| Compound | Theory | Remark | Result |
|---|---|---|---|
| LaScxIn1−xO3 (x = 0.75)/LaAlxLu1−xO3 (x = 0.25), (001) orientation, at the in-plane lattice constant of BaSnO3 | an ML model of a dielectric-dependent hybrid+SOC | this method failed a lab check | conduction band step from LaSc0.75In0.25O3 to LaAl0.25Lu0.75O3 0.44 eV |
| β-Al1.25In0.5Ga0.25O3/β-(AlxGa1−x)2O3 (x = 0.375), (010) orientation, at the in-plane lattice constant of β-Al1.25In0.25Ga0.5O3 | an ML model of a dielectric-dependent hybrid+SOC | this method failed a lab check | conduction band step from β-Al1.25In0.5Ga0.25O3 to β-Al0.75Ga1.25O3 0.45 eV |
| CaxPb1−xSnO3 (x = 0.5)/YInO3, (001) orientation, at the in-plane lattice constant of PbHf0.25Ti0.75O3 | an ML model of a dielectric-dependent hybrid+SOC | this method failed a lab check | conduction band step from Ca0.5Pb0.5SnO3 to YInO3 0.85 eV |
| SrHfO3/PbSnxTi1−xO3 (x = 0.25), (001) orientation, at the in-plane lattice constant of PbHf0.75Ti0.25O3 | an ML model of a dielectric-dependent hybrid+SOC | this method failed a lab check | conduction band step from SrHfO3 to PbSn0.25Ti0.75O3 -2.54 eV |
| LaLuxY1−xO3 (x = 0.75)/LaxBi1−xScO3 (x = 0.5), (001) orientation, at the in-plane lattice constant of PbSn0.5Ti0.5O3 | an ML model of a dielectric-dependent hybrid+SOC | this method failed a lab check | conduction band step from LaLu0.75Y0.25O3 to La0.5Bi0.5ScO3 -2.35 eV |
| Ba0.5Ca0.5ZrO3/La0.5Bi0.5In0.5Y0.5O3 on SrHf0.75Ti0.25O3(001) | an ML model of a dielectric-dependent hybrid+SOC | this method failed a lab check | conduction band step from Ba0.5Ca0.5ZrO3 to La0.5Bi0.5In0.5Y0.5O3 -0.14 eV |
| KTaO3/PbZrO3, (001) orientation, at the in-plane lattice constant of SrTiO3 | an ML model of a dielectric-dependent hybrid+SOC | this method failed a lab check | conduction band step from KTaO3 to PbZrO3 0.48 eV |
| LaGaO3/CaSnxGe1−xO3 (x = 0.5), (001) orientation, at the in-plane lattice constant of Ba0.5Ca0.5ZrO3 | an ML model of a dielectric-dependent hybrid+SOC | this method failed a lab check | conduction band step from LaGaO3 to CaSn0.5Ge0.5O3 -1.87 eV |
| LaGaO3/KTaxNb1−xO3 (x = 0.25), (001) orientation, at the in-plane lattice constant of Ba0.5Sr0.5TiO3 | an ML model of a dielectric-dependent hybrid+SOC | this method failed a lab check | conduction band step from LaGaO3 to KTa0.25Nb0.75O3 -2.51 eV |
| Sr0.5Ca0.5SnO3/LaGa0.75Sc0.25O3 on KNb0.75Sb0.25O3(001) | an ML model of a dielectric-dependent hybrid+SOC | this method failed a lab check | conduction band step from Sr0.5Ca0.5SnO3 to LaGa0.75Sc0.25O3 2.40 eV |
| LaScxIn1−xO3 (x = 0.5)/BaxPb1−xZrO3 (x = 0.5), (001) orientation, at the in-plane lattice constant of Ba0.5Pb0.5HfO3 | an ML model of a dielectric-dependent hybrid+SOC | this method failed a lab check | conduction band step from LaSc0.5In0.5O3 to Ba0.5Pb0.5ZrO3 -1.40 eV |
| KTaxSb1−xO3 (x = 0.75)/K0.5Ag0.5Ta0.75Sb0.25O3, (001) orientation, at the in-plane lattice constant of KNbO3 | an ML model of a dielectric-dependent hybrid+SOC | this method failed a lab check | conduction band step from KTa0.75Sb0.25O3 to K0.5Ag0.5Ta0.75Sb0.25O3 0.06 eV |
| β-Al0.5In0.5GaO3/β-Ga2O3 on β-Al0.5Ga1.5O3(010) | an ML model of a dielectric-dependent hybrid+SOC | this method failed a lab check | conduction band step from β-Al0.5In0.5GaO3 to β-Ga2O3 0.16 eV |
| SrTiO3/AgNbO3, (001) orientation, at the in-plane lattice constant of BaSn0.5Ti0.5O3 | an ML model of a dielectric-dependent hybrid+SOC | this method failed a lab check | conduction band step from SrTiO3 to AgNbO3 -0.59 eV |
| GaScO3/LaxBi1−xInO3 (x = 0.5), (001) orientation, at the in-plane lattice constant of SrTiO3 | an ML model of a dielectric-dependent hybrid+SOC | this method failed a lab check | conduction band step from GaScO3 to La0.5Bi0.5InO3 -1.04 eV |
| LaInO3/KxNa1−xSbO3 (x = 0.5), (001) orientation, at the in-plane lattice constant of PbTiO3 | an ML model of a dielectric-dependent hybrid+SOC | this method failed a lab check | conduction band step from LaInO3 to K0.5Na0.5SbO3 -3.52 eV |
| LaGaxSc1−xO3 (x = 0.25)/AgTaO3, (001) orientation, at the in-plane lattice constant of Sr0.5Ca0.5ZrO3 | an ML model of a dielectric-dependent hybrid+SOC | this method failed a lab check | conduction band step from LaGa0.25Sc0.75O3 to AgTaO3 -2.51 eV |
| β-(AlxIn1−x)2O3 (x = 0.75)/β-Al1.25In0.25Ga0.5O3, (010) orientation, at the in-plane lattice constant of β-Ga2O3 | an ML model of a dielectric-dependent hybrid+SOC | this method failed a lab check | conduction band step from β-Al1.5In0.5O3 to β-Al1.25In0.25Ga0.5O3 -0.06 eV |
| SrTiO3/CaTiO3 on SrTiO3(001) | an ML model of a dielectric-dependent hybrid+SOC | this method failed a lab check | conduction band step from SrTiO3 to CaTiO3 0.15 eV |
| BiScO3/BaHfxGe1−xO3 (x = 0.75), (001) orientation, at the in-plane lattice constant of La0.5Bi0.5In0.5Y0.5O3 | an ML model of a dielectric-dependent hybrid+SOC | this method failed a lab check | conduction band step from BiScO3 to BaHf0.75Ge0.25O3 1.46 eV |
| β-Ga2O3/β-(AlxGa1−x)2O3 (x = 0.625), (001) orientation, at the in-plane lattice constant of β-Al0.75In0.5Ga0.75O3 | an ML model of a dielectric-dependent hybrid+SOC | this method failed a lab check | conduction band step from β-Ga2O3 to β-Al1.25Ga0.75O3 1.05 eV |
| La0.5Bi0.5ScO3/SrZr0.25Sn0.75O3 on LaScO3(001) | an ML model of a dielectric-dependent hybrid+SOC | this method failed a lab check | conduction band step from La0.5Bi0.5ScO3 to SrZr0.25Sn0.75O3 0.18 eV |
| SrZr0.75Sn0.25O3/LaSc0.75In0.25O3 on BiScO3(001) | an ML model of a dielectric-dependent hybrid+SOC | this method failed a lab check | conduction band step from SrZr0.75Sn0.25O3 to LaSc0.75In0.25O3 0.67 eV |
| CaZrO3/AgNbO3, (001) orientation, at the in-plane lattice constant of PbHf0.75Sn0.25O3 | an ML model of a dielectric-dependent hybrid+SOC | this method failed a lab check | conduction band step from CaZrO3 to AgNbO3 -2.61 eV |
| BaHf0.5Ge0.5O3/BiScO3 on Ba0.5Pb0.5Sn0.5Ti0.5O3(001) | an ML model of a dielectric-dependent hybrid+SOC | this method failed a lab check | conduction band step from BaHf0.5Ge0.5O3 to BiScO3 -1.74 eV |
| PbZrxTi1−xO3 (x = 0.25)/KNbO3, (001) orientation, at the in-plane lattice constant of PbSnO3 | an ML model of a dielectric-dependent hybrid+SOC | this method failed a lab check | conduction band step from PbZr0.25Ti0.75O3 to KNbO3 -0.38 eV |
| LaxY1−xScO3 (x = 0.5)/SrxPb1−xTiO3 (x = 0.5), (001) orientation, at the in-plane lattice constant of KTaO3 | an ML model of a dielectric-dependent hybrid+SOC | this method failed a lab check | conduction band step from La0.5Y0.5ScO3 to Sr0.5Pb0.5TiO3 -2.72 eV |
| CaTiO3/CaSnO3, (001) orientation, at the in-plane lattice constant of Ba0.5Pb0.5Sn0.5Ti0.5O3 | an ML model of a dielectric-dependent hybrid+SOC | this method failed a lab check | conduction band step from CaTiO3 to CaSnO3 0.09 eV |
| LaScO3/PbSnO3 on Ba0.5Sr0.5HfO3(001) | an ML model of a dielectric-dependent hybrid+SOC | this method failed a lab check | conduction band step from LaScO3 to PbSnO3 -2.55 eV |
| LaAlxIn1−xO3 (x = 0.25)/PbHfxTi1−xO3 (x = 0.5), (001) orientation, at the in-plane lattice constant of K0.5Ag0.5NbO3 | an ML model of a dielectric-dependent hybrid+SOC | this method failed a lab check | conduction band step from LaAl0.25In0.75O3 to PbHf0.5Ti0.5O3 -1.45 eV |
| K0.5Ag0.5NbO3/BaSnO3 on KTaO3(001) | an ML model of a dielectric-dependent hybrid+SOC | this method failed a lab check | conduction band step from K0.5Ag0.5NbO3 to BaSnO3 0.15 eV |
| β-Al1.25In0.5Ga0.25O3/β-Al0.75Ga1.25O3 on β-In0.25Ga1.75O3(−201) | an ML model of a dielectric-dependent hybrid+SOC | this method failed a lab check | conduction band step from β-Al1.25In0.5Ga0.25O3 to β-Al0.75Ga1.25O3 -0.15 eV |